Q: What does ML-r²SCAN+D3 give for amorphous Ge53Si22S20Se5 (remark: a learned potential made the glass)?
A: The formation energy is -0.1 eV/atom.

Q: What does ML-r²SCAN+rVV10 with HSE06 band edges give for C on As's site in InGa2As3 in Cc (remark: further charges may be stable)?
A: The transition level above valence band (0/-1) is 0.0 eV.

Q: What does ML-r²SCAN+rVV10 give for BaSr₂Ce₃Br₁₈ in I-42d?
A: The formation energy is -2.0 eV per atom.

Q: What does ML-r2SCAN give for Ti2AgN in P-3m1 (remark: without LO-TO splitting)?
A: The highest zone-center phonon is 581 cm⁻¹.